Machine-learning estimates, not calculations

Within estimated HSE06, the Ag_In-C_P pair in zinc-blende InP is found to have a reaction energy gain for Ag_In(0) + C_P(-1) + 2 h⁺ → Ag_In–C_P(+1) of 0.4 eV.